compound, functional, minimum atom–atom distance between film and substrate [Å]
Fm-3m HfN(100) on R-3c Al2O3(0001), ML-r²SCAN+rVV10, 2.00
"cubic InP (111)A with a hexagonal Cr2AlC (10-10) overlayer, coincidence cell 3", ML-r²SCAN+rVV10, 2.21
cubic Na2Te (110) with a cubic Ti3AlC (110) overlayer, ML-r²SCAN+rVV10, 2.80
orthorhombic SrCaGe (100) with a TiSi2 (111) (Fddd) overlayer, ML-r²SCAN+rVV10, 2.47
tetragonal SrMoO4 (001) with a tetragonal CdZnTe2 (100) [zincblende (110)] overlayer, ML-r²SCAN+rVV10, 2.28
Fm-3m NaBr(100) on P-1 HfZrO4(101) [baddeleyite (-101)], ML-r²SCAN+rVV10, 2.26
tetragonal Zr3GeO8 (103) with a rhombohedral GaF3 (01-12) overlayer, ML-r²SCAN+rVV10, 1.88
tetragonal HfSiO4 (101) with a rhombohedral RbSmO2 (10-14) overlayer, ML-r²SCAN+rVV10, 1.98
tetragonal Sr2ZnN2 (001) with a monoclinic HfS3 (001) overlayer, ML-r²SCAN+rVV10, 3.15
cubic BaF2 (111) with an orthorhombic SrSn (010) overlayer, ML-r²SCAN+rVV10, 2.43
"monoclinic Ni3Sn4 (20-1) with an orthorhombic Ir2Si (001) overlayer, coincidence cell 4", ML-r²SCAN+rVV10, 2.38
hexagonal MoTe2 (0001) with an orthorhombic BaTiO3 (100) overlayer, ML-r²SCAN+rVV10, 3.14